Machine-learning estimates, not calculations

- C2/m HgCdO2(11-1) on Ibam Ba2ZnBi2(110): ML-r2SCAN+rVV10 work of separation W_sep 1.03 J m⁻²
- Pd(110) grown on BiAlO3(11-20): ML-r2SCAN+rVV10 (remark: this method failed a lab check: work of separation) work of separation W_sep 1.77 J m⁻²
- CaCrO4(101) grown on CdBr2(0001) [4H polytype]: ML-r2SCAN+rVV10 work of separation W_sep 0.28 J m⁻²
- PrHg(111) grown on TiSb2(112): ML-r2SCAN+rVV10 work of separation W_sep 2.4 J m⁻²
- Th2N2Te(101) grown on BaS3(101): ML-r2SCAN+rVV10 work of separation W_sep 0.83 J m⁻²
- TiRu(100) grown on ScPt3(111): ML-r2SCAN+rVV10 work of separation W_sep 4.55 J m⁻²
- LaSb(100) grown on rhombohedral LaAlO3(01-12): ML-r2SCAN+rVV10 (remark: this method failed a lab check: work of separation) work of separation W_sep 0.96 J m⁻²
- MgAu(110) grown on ZnSb2O6(100): ML-r2SCAN+rVV10 (remark: this method failed a lab check: work of separation) work of separation W_sep 2.21 J m⁻²
- Ge4As2Te7(0001) grown on ferroelectric orthorhombic HfO2(100): ML-r2SCAN+rVV10 work of separation W_sep 0.41 J m⁻²
- Pm-3m Ni3Si(110) on Fm-3m KF(100): ML-r2SCAN+rVV10 (remark: this method failed a lab check: work of separation) work of separation W_sep 0.5 J m⁻²
- F-43m SiC(110) on Pa-3 PtAs2(110): ML-r2SCAN+rVV10 work of separation W_sep 3.25 J m⁻²
- YPt2(110) grown on TiAl3(112): ML-r2SCAN+rVV10 work of separation W_sep 3.41 J m⁻²
- Fm-3m TiN(100) on R-3m CsICl2(10-11): ML-r2SCAN+rVV10 (remark: this method failed a lab check: work of separation) work of separation W_sep 1.47 J m⁻²
- VB(010) grown on V2B3(010): ML-r2SCAN+rVV10 work of separation W_sep 8.33 J m⁻²
- Pt2Si(112) grown on orthorhombic SrZrO3(001): ML-r2SCAN+rVV10 (remark: this method failed a lab check: work of separation) work of separation W_sep 1.39 J m⁻²
- LuIr2(111) grown on GeS(100): ML-r2SCAN+rVV10 (remark: this method failed a lab check: work of separation) work of separation W_sep 2.09 J m⁻²
- Ti2O(0001) grown on Ba3MgNb2O9(0001): ML-r2SCAN+rVV10 (remark: this method failed a lab check: work of separation) work of separation W_sep 2.25 J m⁻²
- Mg(0001) on TiSi(110) (FeB structure): ML-r2SCAN+rVV10 (remark: this method has passed no lab check, and failed one on pairs that react) work of separation W_sep 1.55 J m⁻²
- Ir2P(111) grown on AuZn(111): ML-r2SCAN+rVV10 work of separation W_sep 2.73 J m⁻²
- P-6m2 ZrTe(10-10) on F-43m GaAs(110): ML-r2SCAN+rVV10 (remark: this method failed a lab check: work of separation) work of separation W_sep 0.47 J m⁻²
- AuBr(001) grown on Ba2CaWO6(110): ML-r2SCAN+rVV10 work of separation W_sep 0.43 J m⁻²
- Im-3m Mo(110) on R-3m KErTe2(11-20): ML-r2SCAN+rVV10 (remark: this method failed a lab check: work of separation) work of separation W_sep 1.62 J m⁻²
- NbRh3(111) grown on GdGaO3(110): ML-r2SCAN+rVV10 (remark: this method failed a lab check: work of separation) work of separation W_sep 2.33 J m⁻²
- AgGaTe2(110) grown on ScPdSb(110): ML-r2SCAN+rVV10 work of separation W_sep 1.63 J m⁻²
- Cu2GeTe3(101) grown on InSe(0001) [P63/mmc]: ML-r2SCAN+rVV10 (remark: this method failed a lab check: work of separation) work of separation W_sep 0.33 J m⁻²
- ScPt3(111) grown on GaS(0001): ML-r2SCAN+rVV10 (remark: this method failed a lab check: work of separation) work of separation W_sep 0.83 J m⁻²
- RbF(100) grown on La2Si2O7(001): ML-r2SCAN+rVV10 work of separation W_sep 0.71 J m⁻²
- NbGe2(10-11) grown on SrSi6N8(010): ML-r2SCAN+rVV10 (remark: this method failed a lab check: work of separation) work of separation W_sep 1.9 J m⁻²
- SrZn2P2(0001) grown on AgCuS(100): ML-r2SCAN+rVV10 work of separation W_sep 0.83 J m⁻²
- Al(110) grown on Nd2O2Te(103): ML-r2SCAN+rVV10 (remark: this method failed a lab check: work of separation) work of separation W_sep 0.99 J m⁻²
- AlSb(110) grown on YF3(010): ML-r2SCAN+rVV10 work of separation W_sep 0.6 J m⁻²
- P42/mnm MoO2(100) on Pm-3m PdCu3(110): ML-r2SCAN+rVV10 work of separation W_sep 1.39 J m⁻²